ML-r2SCAN+rVV10 with HSE06 band edges predicts that I-42d CdSiAs2(101) on Fm-3m KCl(110) has a barrier height for holes going from the film to the substrate of 3.07 eV.